Approximate values: calculated results with some random noise added.

In the approximate r2SCAN description of Nb on Zr's site next to a vacancy of O in monoclinic ZrO2 (P21/c), the minimum computed energy of the pair at 3.96 Å relative to the pair at its shortest separation (total charge +3) is 0.0 eV.
For the Ge(Si)–N(Si) complex in diamond cubic silicon (#227), approximate r2SCAN gives the minimum computed energy of the pair at 5.45 Å relative to the pair at its shortest separation (total charge +1) as -0.05 eV.
With the approximate r2SCAN functional, the minimum computed energy of the pair at 3.64 Å relative to the pair at its shortest separation (total charge +1) for the N(O)–V(O) complex in cubic scandium(III) oxide (#206) works out to 0.2 eV.
When the B(Si)–O(N) complex in sinoite (disilicon dinitride oxide) is treated with approximate r2SCAN, the minimum computed energy of the pair at 3.21 Å relative to the pair at its shortest separation (total charge 0) is about 1.5 eV.
Entry for the In(Hf)–N(O) complex in monoclinic hafnium dioxide: approximate r2SCAN minimum computed energy of the pair at 4.45 Å relative to the pair at its shortest separation (total charge -2) = about -0.13 eV.
When the F(O)–Mg(Al) complex in alpha-aluminium oxide is treated with approximate r2SCAN, the minimum computed energy of the pair at 3.86 Å relative to the pair at its shortest separation (total charge 0) is about 0.40 eV.
For a system consisting of the F(O)–Mg(Zr) complex in monoclinic zirconium oxide, the approximate r2SCAN minimum computed energy of the pair at 3.75 Å relative to the pair at its shortest separation (total charge -1) is about 0.56 eV.
Going by approximate r2SCAN, the minimum computed energy of the pair at 4.85 Å relative to the pair at its shortest separation (total charge 0) for C on O's site next to a vacancy of O in monoclinic ZrO2 (P21/c) should be about 1.01 eV.
Turning to the Re(Mo)–Se(S) complex in 2H-molybdenum(IV) sulfide (#194), the approximate r2SCAN minimum computed energy of the pair at 4.61 Å relative to the pair at its shortest separation (total charge +1) amounts to -0.1 eV.
We report the approximate r2SCAN minimum computed energy of the pair at 4.35 Å relative to the pair at its shortest separation (total charge 0) for the F(O)–La(Hf) complex in zircon-type hafnium orthosilicate as about 0.19 eV.
